# Predictions of a model fitted to DFT for known or invented materials (not simulated directly)

Compound & Space group & Method & 589 nm refractive index \\
\hline
Na4Zn3V3O12Cl & P63 & ML-r²SCAN shifted to the HSE06 gap & 1.79 \\